# ML estimates for real and hypothetical materials (not calculations)

Calculations on amorphous Al2O3 with a NiTc overlayer with ML-r2SCAN (remark: a learned potential made the glass; this method failed a lab check) yield an effective work function (EWF) of 4.37 eV.
Calculations on amorphous ZrO2 with a Zr3Mn overlayer with ML-r2SCAN (remark: a learned potential made the glass; this method failed a lab check) yield an effective work function (EWF) of 3.70 eV.
With ML-r2SCAN, we obtain for Tl3W on amorphous HfO2 (remark: a learned potential made the glass; this method failed a lab check) an effective work function (EWF) of 3.87 eV.
Calculations on amorphous HfO2 with a MoPd overlayer with ML-r2SCAN (remark: a learned potential made the glass; this method failed a lab check) yield an effective work function (EWF) of 4.33 eV.